Machine-learning estimates, not calculations

1. Ce(001) on B-ended MgB2(0001) (aluminium diboride structure): ML-r2SCAN+rVV10 (remark: this method has passed no lab check, and failed one on pairs that react) ideal work of separation 5.12 J/m²
2. I-42d CaGeN2(100) on Fd-3m C(111): ML-r2SCAN+rVV10 ideal work of separation 4.14 J/m²
3. P2/c InNbO4(110) on R-3c LaAlO3(11-20): ML-r2SCAN+rVV10 ideal work of separation 2.18 J/m²
4. cubic germanium telluride (110)/rhombohedral Ba3W2O9(01-12) stack: ML-r2SCAN+rVV10 ideal work of separation 0.5 J/m²
5. trigonal titanium disulfide (0001)/hexagonal aluminum nitride (10-10) stack: ML-r2SCAN+rVV10 ideal work of separation 0.8 J/m²
6. fcc silver(110)/rhombohedral RbNdS2(10-14) stack: ML-r2SCAN+rVV10 (remark: this method failed a lab check: work of separation) ideal work of separation 0.83 J/m²
7. L12 ScRh3(100)/tetragonal tantalum phosphide (103) stack: ML-r2SCAN+rVV10 ideal work of separation 4.42 J/m²
8. tetragonal Y2BiO2(001)/tetragonal calcium hydride iodide (001) stack: ML-r2SCAN+rVV10 (remark: this method failed a lab check: work of separation) ideal work of separation 0.73 J/m²
9. Ce(111) on PdCoO2(01−12) (delafossite structure): ML-r2SCAN+rVV10 (remark: this method has passed no lab check, and failed one on pairs that react) ideal work of separation 3.45 J/m²
10. P6/mmm MgB2(10-11) on P63/mmc Ho(10-10): ML-r2SCAN+rVV10 ideal work of separation 2.84 J/m²
11. P2/c YTaO4(010) on Cmcm Ta3N5(001): ML-r2SCAN+rVV10 ideal work of separation 1.34 J/m²
12. α-Pa(101)/hexagonal praseodymium(0001) stack: ML-r2SCAN+rVV10 ideal work of separation 2.43 J/m²
13. tetragonal titanium trialuminide (001)/tetragonal dihafnium silicide (211) stack: ML-r2SCAN+rVV10 ideal work of separation 3.42 J/m²
14. cubic cesium hexachloroplumbate(IV) (100)/pyrochlore lanthanum stannate (100) stack: ML-r2SCAN+rVV10 ideal work of separation 0.61 J/m²
15. Fm-3m TiC(100) on P4/mmm TaRu(111): ML-r2SCAN+rVV10 ideal work of separation 3.49 J/m²
16. P6/mmm LaGa2(0001) on Fd-3m LuRh2(110): ML-r2SCAN+rVV10 ideal work of separation 3.67 J/m²
17. hexagonal molybdenum monocarbide (10-10)/hexagonal SrAg5(0001) stack: ML-r2SCAN+rVV10 ideal work of separation 2.7 J/m²
18. Pm-3m PrMg(110) on P4/nmm LaOF(100): ML-r2SCAN+rVV10 (remark: this method failed a lab check: work of separation) ideal work of separation 1.27 J/m²
19. bcc sodium(110)/rhombohedral yttrium iodide (0001) stack: ML-r2SCAN+rVV10 (remark: this method failed a lab check: work of separation) ideal work of separation 0.18 J/m²
20. P42/mnm TaO2(101) on Pnma Co2Si(001): ML-r2SCAN+rVV10 ideal work of separation 2.88 J/m²
21. rock-salt nickel oxide (100)/orthorhombic strontium hafnate (101) stack: ML-r2SCAN+rVV10 ideal work of separation 2.28 J/m²
22. cubic HfRu(100)/tetragonal dihafnium silicide (001) stack: ML-r2SCAN+rVV10 ideal work of separation 5.82 J/m²
23. Pbcn W2C(010) on Pm-3m YMg(111): ML-r2SCAN+rVV10 ideal work of separation 3.94 J/m²
24. orthorhombic LaRh(010)/rhombohedral RbLaSe2(10-14) stack: ML-r2SCAN+rVV10 (remark: this method failed a lab check: work of separation) ideal work of separation 0.71 J/m²
25. tetragonal molybdenum disilicide (001)/α-ThSiO4(100) stack: ML-r2SCAN+rVV10 (remark: this method failed a lab check: work of separation) ideal work of separation 1.63 J/m²
26. rhenium trioxide (110) with a beryllium(0001) overlayer: ML-r2SCAN+rVV10 (remark: this method has passed no lab check, and failed one on pairs that react) ideal work of separation 2.01 J/m²
27. Pnma Na2S5(110) on R3c BiFeO3(11-20): ML-r2SCAN+rVV10 ideal work of separation 0.66 J/m²
28. Pmc21 InGaN2(010) [wurtzite (10-10)] on Pnma Cs2S(001): ML-r2SCAN+rVV10 ideal work of separation 0.84 J/m²
29. P6/mmm NdGa2(0001) on Pmmn Cu3Sn(021): ML-r2SCAN+rVV10 ideal work of separation 2.39 J/m²
30. orthorhombic AlInN2(100) [wurtzite (11-20)]/rhombohedral lithium cobalt oxide (10-14) stack: ML-r2SCAN+rVV10 ideal work of separation 2.18 J/m²
31. Fm-3m NiSi2(110) on Pbam Ca2SnO4(101): ML-r2SCAN+rVV10 (remark: this method failed a lab check: work of separation) ideal work of separation 1.51 J/m²
32. L12 VRh3(111)/bcc niobium(111) stack: ML-r2SCAN+rVV10 ideal work of separation 4.39 J/m²